{"formula": "S29Se22Si21Ge16Sb12 glass", "xc": "ML-r²SCAN+D3", "remark": "a learned potential made the glass", "formation energy [eV/atom]": -0.29}
{"formula": "Se73Ga27 glass", "xc": "ML-r²SCAN+D3", "remark": "a learned potential made the glass", "formation energy [eV/atom]": -0.33}
{"formula": "Te37Si22As20S11Sb10 glass", "xc": "ML-r²SCAN+D3", "remark": "a learned potential made the glass", "formation energy [eV/atom]": -0.04}
{"formula": "amorphous Si76Ta14Al10 oxynitride with 20% N", "xc": "ML-r2SCAN meta-GGA", "remark": "a learned potential made the glass", "formation energy [eV/atom]": -2.47}
{"formula": "Si0.66Sr0.19La0.15O1.35N0.26 glass", "xc": "ML-r2SCAN meta-GGA", "remark": "a learned potential made the glass", "formation energy [eV/atom]": -2.81}
{"formula": "amorphous Sb94Ta6 oxynitride with 17% N", "xc": "ML-r2SCAN meta-GGA", "remark": "a learned potential made the glass", "formation energy [eV/atom]": -1.52}
{"formula": "La2O3-doped SiO2 glass (4.7 mol% La2O3)", "xc": "ML-r2SCAN meta-GGA", "remark": "a learned potential made the glass", "formation energy [eV/atom]": -2.99}
{"formula": "Se62Ge19Si11Ga8 glass", "xc": "ML-r²SCAN+D3", "remark": "a learned potential made the glass", "formation energy [eV/atom]": -0.33}
{"formula": "Se47Si38S8Te7 glass", "xc": "ML-r²SCAN+D3", "remark": "a learned potential made the glass", "formation energy [eV/atom]": -0.34}
{"formula": "La0.46Si0.4Mg0.14O0.96N0.45 glass", "xc": "ML-r2SCAN meta-GGA", "remark": "a learned potential made the glass", "formation energy [eV/atom]": -2.67}
{"formula": "amorphous Se64Ta36 oxynitride with 32% N", "xc": "ML-r2SCAN meta-GGA", "remark": "a learned potential made the glass", "formation energy [eV/atom]": -1.64}
{"formula": "SiO2-Y2O3-SrO glass (37.3 mol% SrO and 20.5 mol% Y2O3, balance SiO2)", "xc": "ML-r2SCAN meta-GGA", "remark": "a learned potential made the glass", "formation energy [eV/atom]": -3.37}
{"formula": "Te80Sb16Si4 glass", "xc": "ML-r²SCAN+D3", "remark": "a learned potential made the glass", "formation energy [eV/atom]": 0.06}
{"formula": "Si0.89Ti0.06Mg0.05ON0.64 glass", "xc": "ML-r2SCAN meta-GGA", "remark": "a learned potential made the glass", "formation energy [eV/atom]": -2.11}
{"formula": "S64Si22As14 glass", "xc": "ML-r²SCAN+D3", "remark": "a learned potential made the glass", "formation energy [eV/atom]": -0.44}
{"formula": "Ge0.82Y0.18O1.59N0.22 glass", "xc": "ML-r2SCAN meta-GGA", "remark": "a learned potential made the glass", "formation energy [eV/atom]": -2.15}
{"formula": "amorphous As33Se56S11", "xc": "ML-r²SCAN+D3", "remark": "a learned potential made the glass", "formation energy [eV/atom]": -0.01}
{"formula": "Se65Sb21Ge14 glass", "xc": "ML-r²SCAN+D3", "remark": "a learned potential made the glass", "formation energy [eV/atom]": -0.18}
{"formula": "Y0.48Sc0.28Si0.24O1.18N0.29 glass", "xc": "ML-r2SCAN meta-GGA", "remark": "a learned potential made the glass", "formation energy [eV/atom]": -3.11}
{"formula": "amorphous Sb14Si19Se67", "xc": "ML-r²SCAN+D3", "remark": "a learned potential made the glass", "formation energy [eV/atom]": -0.30}
{"formula": "La2O3-Ta2O5-SiO2 glass (26.1 mol% SiO2 and 24.3 mol% Ta2O5, balance La2O3)", "xc": "ML-r2SCAN meta-GGA", "remark": "a learned potential made the glass", "formation energy [eV/atom]": -3.40}
{"formula": "Ge38Si25Se25Te12 glass", "xc": "ML-r²SCAN+D3", "remark": "a learned potential made the glass", "formation energy [eV/atom]": -0.04}
{"formula": "amorphous Ge47Se38Te15", "xc": "ML-r²SCAN+D3", "remark": "a learned potential made the glass", "formation energy [eV/atom]": -0.08}
{"formula": "Al0.72Si0.28O1.36N0.19 glass", "xc": "ML-r2SCAN meta-GGA", "remark": "a learned potential made the glass", "formation energy [eV/atom]": -2.80}
{"formula": "Se63Sb17Ge14Si6 glass", "xc": "ML-r²SCAN+D3", "remark": "a learned potential made the glass", "formation energy [eV/atom]": -0.23}
{"formula": "amorphous Ta70As26Al4 oxide", "xc": "ML-r2SCAN meta-GGA", "remark": "a learned potential made the glass", "formation energy [eV/atom]": -2.66}
{"formula": "Ta2O5-SiO2-La2O3 glass (32.1 mol% Ta2O5 and 13.9 mol% La2O3, balance SiO2)", "xc": "ML-r2SCAN meta-GGA", "remark": "a learned potential made the glass", "formation energy [eV/atom]": -3.10}
{"formula": "Al2O3-SiO2-La2O3-Ta2O5 glass (32.8 mol% Al2O3, 12.5 mol% La2O3 and 10.9 mol% Ta2O5, balance SiO2)", "xc": "ML-r2SCAN meta-GGA", "remark": "a learned potential made the glass", "formation energy [eV/atom]": -3.16}
{"formula": "Ta0.71La0.29O2.05N0.11 glass", "xc": "ML-r2SCAN meta-GGA", "remark": "a learned potential made the glass", "formation energy [eV/atom]": -3.02}
{"formula": "Y2O3-SiO2-La2O3 glass (35.7 mol% Y2O3 and 19.4 mol% La2O3, balance SiO2)", "xc": "ML-r2SCAN meta-GGA", "remark": "a learned potential made the glass", "formation energy [eV/atom]": -3.47}
{"formula": "amorphous Ac45Si29Y26 oxide", "xc": "ML-r2SCAN meta-GGA", "remark": "a learned potential made the glass", "formation energy [eV/atom]": -3.44}
{"formula": "Si0.61Ti0.39O1.66N0.23 glass", "xc": "ML-r2SCAN meta-GGA", "remark": "a learned potential made the glass", "formation energy [eV/atom]": -2.69}